Approximate values from a learned model for real and hypothetical materials (not first-principles results).

ML-RPBE run on TiMo2In2C2(0001) surface [P3m1, #156] finished: adsorption energy of atomic carbon at the GGA-RPBE level = 4.0 eV
an ML model of the study of adsorption in HSE06 (starting from r2SCAN+rVV10's structures) run on MgSnO3(010) surface [Cmcm, #63] finished: HSE06-calculated sulfur adsorption energy ΔE_S = 0.7 eV
ML-RPBE run on Nb15CdB16 [Cmm2], (001) surface finished: adsorption energy of atomic hydrogen at the GGA-RPBE level = -0.8 eV
ML-RPBE run on Pd6InGa(104) surface [P4/mmm, #123] finished: E_ads of OH (RPBE) = 0.6 eV
ML-RPBE run on Dy2Cu3Ga(20-1) surface [Cm, #8] finished: adsorption energy of atomic carbon at the GGA-RPBE level = 2.2 eV
ML-DFT (r2SCAN) run on Sc7TaGe7Mo3Pt7(001) surface [Cmcm, #63] finished: ΔE_F* (r2SCAN) = -2.1 eV
ML-DFT (r2SCAN) run on Ti4PBi2 [I4/mcm], (112) surface finished: OH adsorption energy (r2SCAN) = -2.5 eV
an ML model of the study of adsorption in HSE06 (starting from r2SCAN's structures) run on Li5S2(100) surface [C2/c, #15] finished: HSE06-calculated hydrogen adsorption energy ΔE_H = -0.2 eV
an ML model of the study of adsorption in HSE06 (starting from r2SCAN's structures) run on Gd2SnSe5 [Pbam], (100) surface finished: HSE06-calculated oxygen adsorption energy ΔE_O = 1.5 eV
an ML model of the study of adsorption in HSE06+D4 (starting from r2SCAN's structures) run on FeCo3Si2Sn10(100) surface [P2/m, #10] finished: N adsorption energy (HSE06+D4) = 0.5 eV
an ML model of the study of adsorption in HSE06 (starting from r2SCAN's structures) run on Zr2CSe(11-22) surface [P63/mmc, #194] finished: HSE06-calculated sulfur adsorption energy ΔE_S = -2.9 eV
ML-RPBE run on Mg4W4PdRh3In4(110) surface [P-43m, #215] finished: adsorption energy of atomic nitrogen at the GGA-RPBE level = -1.3 eV
ML-RPBE run on V6IrSi [F4132], (331) surface finished: E_ads of CO (RPBE) = -2.4 eV
ML-RPBE run on Mg2CdAs2(10-10) surface [P3m1, #156] finished: adsorption energy of atomic oxygen at the GGA-RPBE level = 0.2 eV
ML-DFT (r2SCAN) run on Ca2Ir2Ga(010) surface [Cmce, #64] finished: H2O adsorption energy (r2SCAN) = -0.9 eV
ML-RPBE run on Sr5Cu(11-2) surface [Cm, #8] finished: adsorption energy of atomic hydrogen at the GGA-RPBE level = -0.6 eV
ML-RPBE run on Co2MnSi3 [I-4m2], (001) surface finished: adsorption energy of atomic hydrogen at the GGA-RPBE level = -0.2 eV
ML-DFT (r2SCAN) run on ZrNbPt [P4/nmm], (001) surface finished: ΔE_S* (r2SCAN) = -3.0 eV
ML-RPBE run on Zn2CdS6(131) surface [Cmmm, #65] finished: adsorption energy of atomic nitrogen at the GGA-RPBE level = 1.7 eV
ML-RPBE run on LaPdCuAu(11-20) surface [R3m, #160] finished: adsorption energy of atomic nitrogen at the GGA-RPBE level = -0.1 eV
ML-DFT (r2SCAN) run on La2Sn2O7(110) surface [Fd-3m, #227] finished: ΔE_N* (r2SCAN) = 0.9 eV
an ML model of the study of adsorption in HSE06+D4 (starting from r2SCAN+rVV10's structures) run on NaBiMoAu(010) surface [Ima2, #46] finished: O adsorption energy (HSE06+D4) = 0.8 eV
ML-RPBE run on TiCoYGa(110) surface [F-43m, #216] finished: adsorption energy of atomic chlorine at the GGA-RPBE level = -2.4 eV
ML-RPBE run on Ta3Nb2Si3 [P63/mcm], (10-12) surface finished: adsorption energy of atomic hydrogen at the GGA-RPBE level = -0.9 eV
ML-RPBE run on SrSb5(10-1) surface [Cm, #8] finished: adsorption energy of atomic nitrogen at the GGA-RPBE level = 1.2 eV
an ML model of the study of adsorption in HSE06+D4 (starting from r2SCAN's structures) run on Pt4Pd5(301) surface [I4/mmm, #139] finished: HSE06-D4 adsorption energy of NH3 = -1.3 eV
ML-RPBE run on Cu8C(110) surface [I4/mmm, #139] finished: E_ads of CO (RPBE) = -0.9 eV
ML-RPBE run on LiCu3N(110) surface [Pm-3m, #221] finished: adsorption energy of atomic hydrogen at the GGA-RPBE level = -0.5 eV
ML-RPBE run on Tm2Hf2Cd(010) surface [Cmmm, #65] finished: adsorption energy of atomic hydrogen at the GGA-RPBE level = -0.7 eV
ML-RPBE run on Si3Al [Fm-3m], (110) surface finished: adsorption energy of atomic oxygen at the GGA-RPBE level = -1.2 eV
ML-DFT (r2SCAN) run on Ac2BiO2(010) surface [Cmce, #64] finished: NH3 adsorption energy (r2SCAN) = -1.1 eV
an ML model of the study of adsorption in HSE06 (starting from r2SCAN's structures) run on Ni8AsTe7(0001) surface [R3m, #160] finished: HSE06-calculated hydrogen adsorption energy ΔE_H = 0.1 eV